Tl$_{4}$Nb$_{2}$S$_{11}$ [P$\bar{1}$, no. 2]; ML-r2SCAN+rVV10; G-modulus: 7.9 GPa